Estimates, from a fitted model

For each compound: ML-estimated optical dielectric constant; ML-estimated highest Raman-active frequency [cm⁻¹]; ML-estimated thermal conductivity [W/(cm K)]; ML-estimated Debye temperature [kelvin]
copper monofluoride: 3.43 282 0.023 233
Cr2Si3: 27.5 473 0.09 768
Cr0.6Bi0.4F3: 2.75 624 0.012 293
Dy0.12Fe0.88Br3: 4.78 290 0.011 143
La6HfNb2O16: 4.35 818 0.011 401
Rb2Ca3F8: 1.95 383 0.024 363
hafnium(IV) bromide: 3.66 260 0.009 118
rhombohedral KGdSe2 (space group R-3m): 5.3 183 0.023 226
caesium ozonide: 2.50 1188 0.008 152
In0.6Ga0.4N: 6.0 677 0.31 459
Y0.1Hf0.9O1.9: 4.39 765 0.032 456
WBrO2: 5.4 843 0.070 238
Sr3Sc4B4N2O20: 3.12 1609 0.025 488
Rb7Ho3SnS10: 3.94 341 0.009 201
HfCl5: 3.15 406 0.013 150
Sr2ZnB2O6: 3.09 1285 0.021 402
Zn0.53Hg0.47Se: 8.2 224 0.012 192
tantalum(IV) bromide: 5.1 279 0.011 127
AlS2Tl: 6.0 506 0.011 200
K2ZnSe2O8: 2.60 929 0.013 282
EuMnO2: 5.7 427 0.032 353
Ir0.1675In0.5025S2: 6.6 457 0.022 222
FeSc2O0.12S3.88: 6.3 396 0.032 359
CaHfFeCl8: 3.14 359 0.009 202
La2Sr0.01Mn0.99CoO6: 5.8 637 0.028 392
LaI2.85Cl0.15: 5.1 163 0.0060 143
Ca0.9Sr0.1F2: 2.07 374 0.052 483
Al3AgCl10: 2.57 541 0.0064 161
Nb2IO5 (space group Cmcm): 5.7 882 0.025 335
Al0.26Ga0.74N: 4.80 742 0.35 677
SnSe1.88S0.12: 9.2 288 0.035 183
Nb2PdO5: 6.8 832 0.030 382